Surrogate-model predictions

{"formula": "Pd4S(100)/CuRhO2(10-14) interface", "xc": "surrogate r2SCAN+rVV10", "remark": "this method failed a lab check: work of separation", "work of separation per unit area [J/m2]": 2.07}
{"formula": "Pnma TiB(101) on Fd-3m YIr2(100)", "xc": "surrogate r2SCAN+rVV10", "work of separation per unit area [J/m2]": 4.14}
{"formula": "CoGa(111)/Os(10-10) interface", "xc": "surrogate r2SCAN+rVV10", "work of separation per unit area [J/m2]": 5.06}
{"formula": "Fm-3m ThN(100) on I-42d MgGeAs2(100)", "xc": "surrogate r2SCAN+rVV10", "remark": "this method failed a lab check: work of separation", "work of separation per unit area [J/m2]": 1.82}
{"formula": "Mg3Sb2(0001)/BiOCl(001) interface", "xc": "surrogate r2SCAN+rVV10", "work of separation per unit area [J/m2]": 0.47}
{"formula": "Ir3Ge7(110)/Mo2N(101) interface", "xc": "surrogate r2SCAN+rVV10", "work of separation per unit area [J/m2]": 4.33}
{"formula": "Ag2F(01-11)/TiC(100) interface", "xc": "surrogate r2SCAN+rVV10", "work of separation per unit area [J/m2]": 1.78}
{"formula": "CuAu(101) on Ti-ended Ti2SC(0001) (211 MAX type)", "xc": "surrogate r2SCAN+rVV10", "remark": "this method has passed no lab check, and failed one on pairs that react", "interface separation energy [J/m2]": 3.91}
{"formula": "HfSe3(001)/NaMgF3(010) interface", "xc": "surrogate r2SCAN+rVV10", "work of separation per unit area [J/m2]": 0.27}
{"formula": "BaTe2(112)/Pr2O2Te(101) interface", "xc": "surrogate r2SCAN+rVV10", "work of separation per unit area [J/m2]": 0.73}
{"formula": "Cu(100)/ScSe(100) interface", "xc": "surrogate r2SCAN+rVV10", "work of separation per unit area [J/m2]": 1.45}
{"formula": "Pmmn Cu3Al(001) on Im-3m Na(100)", "xc": "surrogate r2SCAN+rVV10", "work of separation per unit area [J/m2]": 1.33}
{"formula": "Mo2GaC(0001)/BaH2(001) interface", "xc": "surrogate r2SCAN+rVV10", "remark": "this method failed a lab check: work of separation", "work of separation per unit area [J/m2]": 1.98}
{"formula": "VIr3(100)/Bi2Ir2O7(100) interface", "xc": "surrogate r2SCAN+rVV10", "work of separation per unit area [J/m2]": 3.39}
{"formula": "TaTe4(110)/WC(10-10) interface", "xc": "surrogate r2SCAN+rVV10", "work of separation per unit area [J/m2]": 0.85}
{"formula": "Zr2Si(101)/Mg2Sn(111) interface", "xc": "surrogate r2SCAN+rVV10", "remark": "this method failed a lab check: work of separation", "work of separation per unit area [J/m2]": 1.83}
{"formula": "SiC(100) [F-43m]/rhombohedral CuAlO2(11-20) interface", "xc": "surrogate r2SCAN+rVV10", "work of separation per unit area [J/m2]": 3.07}
{"formula": "ScRh3(111)/TiSi2(001) [Fddd] interface", "xc": "surrogate r2SCAN+rVV10", "work of separation per unit area [J/m2]": 4.85}
{"formula": "Re(0001)/Nb4O5(100) interface", "xc": "surrogate r2SCAN+rVV10", "work of separation per unit area [J/m2]": 3.73}
{"formula": "Ag3Sn(100)/RbSmO2(0001) interface", "xc": "surrogate r2SCAN+rVV10", "remark": "this method failed a lab check: work of separation", "work of separation per unit area [J/m2]": 0.37}
{"formula": "NbP(101)/Cu2ZnSiS4(110) interface", "xc": "surrogate r2SCAN+rVV10", "remark": "this method failed a lab check: work of separation", "work of separation per unit area [J/m2]": 0.84}
{"formula": "NbSb2(20-1)/Cs2SnCl6(100) interface", "xc": "surrogate r2SCAN+rVV10", "remark": "this method failed a lab check: work of separation", "work of separation per unit area [J/m2]": 0.21}
{"formula": "P21/m ZrTe3(10-1) on Fm-3m LiCl(100)", "xc": "surrogate r2SCAN+rVV10", "remark": "this method failed a lab check: work of separation", "work of separation per unit area [J/m2]": 0.25}
{"formula": "Ni(111) on GeO2(0001) (quartz structure)", "xc": "surrogate r2SCAN+rVV10", "remark": "this method failed a lab check: a work of adhesion's change between two substrates", "interface separation energy [J/m2]": 0.48}